Pd2LaMg9 (R-3m) was studied in ML-r²SCAN, where its intraband plasma frequency equals 3.39 eV.
a (100)-oriented FeCoRh₆ surface (P4/mmm) was studied in ML-GGA-PBEsol, where its surface energy σ equals 2.66 J/m².
Within ML-r²SCAN, KTa(PO₄)₂ (R3̄) (at 300 K) is found to have a lattice thermal conductivity without isotope scattering of 1.49 W/mK.
Within ML-r²SCAN, K(H₂SO₄)(HSO₄) (P2₁/c) is found to have an electron effective mass m* of 0.57 m₀.
Within ML-r²SCAN+U and HSE06, YCoF₅ (Cm) is found to have a high-frequency dielectric constant ε∞ of 2.14.
Within ML-r²SCAN+U, SmCrTeO6 (P-31c) is found to have an electron effective mass m* of 1.18 m₀.
Within ML-HSE06, K₃CoSn₄ (Pmmn) is found to have a high-frequency dielectric constant ε∞ of 9.9.
P63/mmc Ti(10-10) on R-3c IrF3(0001) was studied in ML-r²SCAN+rVV10 with HSE06 band edges (remark: this method failed a lab check), where its Schottky barrier to the conduction band equals 1.39 eV.
Within ML-r²SCAN, the (201) surface of HfZrFe2Ru2Si2 (P-4m2) is found to have a surface energy σ of 2.48 J/m².
Within ML-r²SCAN with HSE06's shift, amorphous SiO₂-HfO₂-ZrO₂ (molar ratio 68:29:3) (remark: a learned potential made the glass; this method failed a lab check) is found to have an estimated Eg (Tauc) of 6.12 eV.
Ca₄Ag₅Th₂ (P2/m) was studied in ML-r²SCAN, where its intraband plasma frequency equals 2.74 eV.
a (010)-oriented BaGeS₃ surface (P2₁/c) (from the bulk band edges) was studied in ML-HSE06, where its E_vac − E_VBM equals 6.31 eV.